To the reader: each result here is what a machine-learned model estimates the named functional would give, not a calculation or measurement. Some random noise has been added.

With exchange and correlation described by surrogate HSE06, the complex binding energy (sum of the two neutral formation energies minus that of the neutral pair) for Ga substituting for Ca and a single B interstitial side by side in CaF2 is about 3.8 eV.
With exchange and correlation described by surrogate HSE06, the association energy (energy released on pairing, with all species neutral) for the 1NN complex of Zn at a site normally held by Ca with B at an interstitial site in CaF2 (Fm-3m) is 2.9 eV.
At the surrogate HSE06 level, the complex binding energy (sum of the two neutral formation energies minus that of the neutral pair) for the first-neighbour pair formed by substitutional Cl on the As site and a single F atom replacing As in In0.5Ga0.5As, with In and Ga in alternate (001) planes (the real alloy is mostly random) is 0.84 eV.
The surrogate HSE06 functional places the pairing energy (isolated neutral defects minus neutral pair, positive if bound) for a single Ag adatom with Ga occupying one Te site as its nearest neighbour in monolayer MoTe2 at 1.66 eV.
Our surrogate HSE06 estimate of the neutral-state binding energy for a single Ta interstitial paired with a single Fe atom replacing Si at nearest-neighbour distance in 4H-SiC is about 4.73 eV.
Result for Nb at a site normally held by Zn immediately neighbouring one P atom in place of a host Zn atom in zinc-blende ZnSe, surrogate HSE06 level, neutral binding energy (referenced to the two isolated neutral defects, positive if pairing is favoured): 1.1 eV.
Surrogate HSE06 pairing energy (isolated neutral defects minus neutral pair, positive if bound) for a complex of the Te-on-As substitution and one Au atom in place of a host Ga atom at nearest-neighbour separation in GaAs (F-43m): about 1.38 eV.
For monolayer WSe2 containing the Bi-on-Se substitution and the As-on-W substitution as nearest neighbours (remark: all defects neutral), surrogate HSE06 gives the binding energy as 0.8 eV.
In surrogate HSE06, the pairing energy (isolated neutral defects minus neutral pair, positive if bound) associated with a defect pair in monoclinic HfO2 with Be substituting for Hf next to the Mo_i defect is 6.5 eV.
Turning to a pair of adjacent defects in GaN comprising Na substituting for Ga and H at a site normally held by N, the surrogate HSE06 association energy (energy released on pairing, with all species neutral) amounts to 2.6 eV.
If surrogate HSE06 is used for InGaAs2 containing an extra F atom between lattice sites and Li substituting for Ga as nearest neighbours, the resulting pair stabilization energy (energy saved by combining two neutral defects into a neutral complex) is about 1.09 eV.
Note on the 1NN complex of H on the S sublattice with an added B atom on top of the layer in monolayer MoS2: pairing energy (isolated neutral defects minus neutral pair, positive if bound) with surrogate HSE06 is about 2.43 eV.
Note that the surrogate HSE06 binding energy (separated minus paired, all defects neutral) for the nearest-neighbour pair of a single O vacancy and the Pt-on-Si substitution in SiO2 (P3221) is 5.1 eV.
Within the surrogate HSE06 approximation, the defect-pair binding energy (all species neutral, positive for attraction) for substitutional Br on the O site immediately neighbouring the Be-on-Hf substitution in HfZrO4 takes the value 6.1 eV.
